Estimates for ideal, clean interfaces

At the estimated r2SCAN+rVV10 level, a Pm-3n Mo3Ga (111)/Pnnm Zr2Se (010) stack shows an interface separation energy of 3.81 J/m^2.
According to estimated r2SCAN+rVV10, a Fd-3m ZnCr2O4 (100)/P4/nmm BaHCl (101) stack has an interface separation energy of 1.38 J/m^2.
According to estimated r2SCAN+rVV10, Pm-3m CuAu3(110) on Pnma Ca3SiO(100) (remark: this method failed a lab check: work of separation) has an interface separation energy of 2.47 J/m^2.
At the estimated r2SCAN+rVV10 level, a P6_3/mmc Hf2S (10-10)/Cmcm V2B3 (010) stack shows an interface separation energy of 3.31 J/m^2.
According to estimated r2SCAN+rVV10, Pnma ZrPtGe(100) on Fm-3m CdF2(110) (remark: this method failed a lab check: work of separation) has an interface separation energy of 2.94 J/m^2.
At the estimated r2SCAN+rVV10 level, a Fm-3m NdSb (100)/P6_3/mmc Co (0001) stack shows an interface separation energy of 2.27 J/m^2.
At the estimated r2SCAN+rVV10 level, a P6_3/mmc Ti2GaN (0001)/R-3m RbDyS2 (10-14) stack (remark: this method failed a lab check: work of separation) shows an interface separation energy of 1.95 J/m^2.
According to estimated r2SCAN+rVV10, R3m Sb2TeSe2(0001) on P42/nmc HfO2(101) has an interface separation energy of 0.32 J/m^2.
At the estimated r2SCAN+rVV10 level, a Fd-3m PrMg2 (111)/Pm-3m LuMg (111) stack shows an interface separation energy of 1.87 J/m^2.
According to estimated r2SCAN+rVV10, a P4/mmm MnGa (001)/R-3 CaSnO3 (10-14) stack (remark: this method failed a lab check: work of separation) has an interface separation energy of 2.03 J/m^2.
At the estimated r2SCAN+rVV10 level, Cmcm BaPd(010) on Cmcm SrSn(001) shows an interface separation energy of 0.87 J/m^2.
At the estimated r2SCAN+rVV10 level, a P6/mmm YCu5 (0001)/P4/nmm ZrSiSe (001) stack shows an interface separation energy of 1.52 J/m^2.
According to estimated r2SCAN+rVV10, a P6_3/mmc Zn (0001)/Fm-3m AgBr (100) stack (remark: this method failed a lab check: work of separation) has an interface separation energy of 0.81 J/m^2.
At the estimated r2SCAN+rVV10 level, a R32 Ni3Se2 (10-11)/F-43m GaSb (110) stack (remark: this method failed a lab check: work of separation) shows an interface separation energy of 0.78 J/m^2.
At the estimated r2SCAN+rVV10 level, a Pm-3m NbO (100)/Fdd2 Sr3As4 (110) stack (remark: this method failed a lab check: work of separation) shows an interface separation energy of 1.89 J/m^2.
At the estimated r2SCAN+rVV10 level, a Pm-3m SmRh (100)/Pna2_1 BeSiN2 (100) stack (remark: this method failed a lab check: work of separation) shows an interface separation energy of 2.85 J/m^2.